Neural-network predictions for possibly hypothetical materials:

We ran ML-r2SCAN on Sc6ZrSn (P4/mmm, #123) and found that its reflectance at the local minimum of the reflection spectrum is 42.3 %. We ran ML-HSE06 with spin–orbit coupling on the interface of GaAsP (P content 68.75%) with AlAsP (P content 75%) on GaAs0.0625P0.9375(110) and found that its predicted E_g(AlAs0.25P0.75) is 1.97 eV. We ran ML-r2SCAN on Ca3BeAl4O10 (Pca21, #29) and found that its maximum e_31,f is 0.162 C/m2. We ran ML-r2SCAN+rVV10 on La6InSe5 (C2/m) and found that its RMS Fermi velocity is 5.02 ×10⁵ m/s.